## cadmium germanium diarsenide [I$\bar{4}$2d, No. 122], As monovacancy ($\mathrm{V_{As}}$)
ML-r²SCAN with HSE06 band edges results
remark: further charges may be stable
transition level above valence band (0/-1): 0.19 eV

## Pb(111) on LiF(110) (rock salt structure)
ML-r²SCAN+rVV10 results
remark: this method failed a lab check
work of separation: 0.32 J/m²